Surrogate-model predictions

We ran surrogate HSE06 on a Ti_Zr substitution beside a Nb atom occupying a Zr site in monoclinic ZrO2 (P21/c) (remark: shallow levels aren't counted) and found that its thermodynamic 0/-1 level above the valence band is 4 eV. We ran estimated HSE06 on the Si_Ga-O_i complex in hexagonal GaN (remark: shallow levels aren't counted) and found that its +1/-1 thermodynamic level (from VBM) is 2.28 eV.